Rough figures, taken from calculations and perturbed at random

approximate HSE06 run on monoclinic HfO2 (P21/c), Al on Hf's site next to Al on Hf's site (remark: the host may rearrange around Al_Hf–Al_Hf(+2); a lower state of Al_Hf–Al_Hf(+2) may be missing; the host may rearrange around Al_Hf(+1)) finished: E_b for Al_Hf• + Al_Hf• ⇌ (Al_Hf-Al_Hf)•• (energy released on pairing) = 2.32 eV
approximate HSE06 run on hexagonal La₂O₃, complex of fluorine at the oxygen position and nitrogen at the oxygen position (remark: F_O–N_O(+1) is lower with its parts further apart) finished: E_b for F_O• + N_O× ⇌ (F_O-N_O)• (energy released on pairing) = -0.04 eV
approximate HSE06 run on alpha-quartz SiO2 (P3221), Al on Si's site next to interstitial Cu finished: E_b for Fermi level at the valence band maximum (energy released on pairing) = 1.33 eV
approximate HSE06 run on theta-Al₂O₃, complex of fluorine at the oxygen position and fluorine at the oxygen position finished: (0/−1) CTL above the VBM = 6.42 eV
approximate HSE06 run on 4H-SiC, complex of aluminum at the silicon position and chlorine at the carbon position finished: (+1/0) CTL below the CBM = 0.61 eV
approximate HSE06 run on diamond cubic Si (Fd-3m), Zn on Si's site next to interstitial Ni (remark: at or just beyond a band edge in HSE06) finished: (+1/0) CTL below the CBM = 1.8 eV
approximate HSE06 run on beta-Ga₂O₃, complex of sulfur at the oxygen position and a native gallium interstitial (remark: S_O–Ga_i(+5) may not be converged) finished: E_b for S_O•• + Gaᵢ••• ⇌ (S_O-Gaᵢ)••••• (energy released on pairing) = -1.32 eV
approximate HSE06 run on GaN, complex of cadmium at the gallium position and an interstitial fluorine atom (remark: Cd_Ga–F_i(+1) can rearrange into a lower defect; Cd_Ga–F_i can rearrange into a lower defect) finished: (+1/0) CTL below the CBM = 3.67 eV
approximate r2SCAN run on AlN, interstitial sodium diffusion, 1+ charge state (remark: r2SCAN's barrier changed by +0.40 eV from the smaller supercell to the larger, so it may not be converged in the cell's size) finished: barrier to migration along the (0 0 1) plane = 1.24 eV
approximate HSE06 run on bixbyite In₂O₃ (Ia-3), complex of carbon at the oxygen position and tungsten at the indium position (remark: C_O–W_In(+7) has rearranged away from the named sites; the host may rearrange around C_O–W_In(+7); C_O–W_In(+7) may not be converged; C_O–W_In(+6) has rearranged away from the named sites; the host may rearrange around C_O–W_In(+6); C_O–W_In(+6) may not be converged; a level of C_O–W_In may be missing) finished: (+7/+6) CTL above the VBM = 0.94 eV
approximate HSE06 run on zincblende SiGe (F-43m), complex of arsenic at the silicon position and carbon at the silicon position, ordered alloy (remark: C_Si(0) can rearrange into a lower defect) finished: E_b for neutral pair from neutral constituents (energy released on pairing) = 0.4 eV
approximate HSE06 run on monoclinic ZrO2 (P21/c), N on O's site next to Nb on Zr's site (remark: N_O–Nb_Zr(+6) may not be converged; N_O–Nb_Zr(+5) may not be converged) finished: (+6/+5) CTL above the VBM = 0.55 eV